Estimates for ideal, clean interfaces

crystal & functional & remark & work of separation [J/m2] \\
\hline
ZnSb$_2$O$_6$(100) [P4$_2$/mnm] grown on CdO(100) [Fm$\bar{3}$m] & ML-r2SCAN+rVV10 & - & 0.83 \\
LiRhO$_2$(0001) [R$\bar{3}$m] grown on GaS(0001) [P6$_3$/mmc] & ML-r2SCAN+rVV10 & - & 0.36 \\
Pnma Ir2Si(010) on Immm Nb3B4(001) & ML-r2SCAN+rVV10 & - & 4.98 \\
Er(10$\bar{1}$0) [P6$_3$/mmc] grown on MgCu$_2$(100) [Fd$\bar{3}$m] & ML-r2SCAN+rVV10 & - & 2.69 \\
ScRh$_3$(111) [Pm$\bar{3}$m] grown on Ta(111) [Im$\bar{3}$m] & ML-r2SCAN+rVV10 & - & 4.93 \\
Zr$_5$Al$_3$C(0001) [P6$_3$/mcm] grown on PbI$_2$(0001) [P6$_3$mc] & ML-r2SCAN+rVV10 & this method failed a lab check: work of separation & 1.41 \\
Nb$_3$Pt(100) [Pm$\bar{3}$n] grown on In(001) [I4/mmm] & ML-r2SCAN+rVV10 & - & 2.83 \\
AlInAs$_2$(001) [P$\bar{4}$m2] [zincblende (100)] grown on Ge(110) [Fd$\bar{3}$m] & ML-r2SCAN+rVV10 & - & 1.38 \\
Ag$_3$Sn(001) [Pmmn] grown on Hf$_3$Al$_3$C$_5$(0001) [P6$_3$/mmc] & ML-r2SCAN+rVV10 & - & 2.24 \\
CuAu$_3$(100) [Pm$\bar{3}$m] grown on CrB(111) [Cmcm] & ML-r2SCAN+rVV10 & - & 3.06 \\
GaS(0001) [P6$_3$/mmc] grown on CaPtO$_3$(010) [Cmcm] & ML-r2SCAN+rVV10 & - & 0.74 \\
CuAlS$_2$(101) [I$\bar{4}$2d] grown on HfO$_2$(011) [Pbca] & ML-r2SCAN+rVV10 & - & 1.83 \\
Fm-3m Au(111) on Pm-3m VTc(100) & ML-r2SCAN+rVV10 & - & 3.82 \\
Al$_2$O$_3$(0001) [R$\bar{3}$c] grown on AgI(111)B [F$\bar{4}$3m] & ML-r2SCAN+rVV10 & - & 0.42 \\
ThRh$_3$(100) [Pm$\bar{3}$m] grown on Mg(10$\bar{1}$1) [P6$_3$/mmc] & ML-r2SCAN+rVV10 & - & 3.7 \\
Ir(001) on Mo2N(101) (anti-anatase structure) & ML-r2SCAN+rVV10 & this method has passed no lab check, and failed one on pairs that react & 4.6 \\
ScAl$_3$(110) [Pm$\bar{3}$m] grown on Pb$_2$OClF(001) [Cmme] & ML-r2SCAN+rVV10 & this method failed a lab check: work of separation & 1.28 \\
ErMg(110) [Pm$\bar{3}$m] grown on TiNiSn(110) [F$\bar{4}$3m] & ML-r2SCAN+rVV10 & this method failed a lab check: work of separation & 2.91 \\
RbTbSe$_2$(10$\bar{1}$1) [R$\bar{3}$m] grown on AgGaSe$_2$(110) [I$\bar{4}$2d] & ML-r2SCAN+rVV10 & - & 0.36 \\
P4/mmm MnPt(001) on Pnma CaSnO3(010) & ML-r2SCAN+rVV10 & this method failed a lab check: work of separation & 2.46 \\
Ba$_3$P$_4$(110) [Fdd2] grown on NdSe$_2$(100) [P2$_1$/c] & ML-r2SCAN+rVV10 & - & 0.65 \\
Fm-3m LaH2(110) on P21/c Co2Al9(101) & ML-r2SCAN+rVV10 & - & 1.82 \\
TiB(101) [Pnma] grown on Sn$_2$S$_3$(001) [Pnma] & ML-r2SCAN+rVV10 & this method failed a lab check: work of separation & 3.67 \\
BaZrO$_3$(100) [Pm$\bar{3}$m] grown on GeO$_2$(110) [P4$_2$/mnm] & ML-r2SCAN+rVV10 & - & 1.05 \\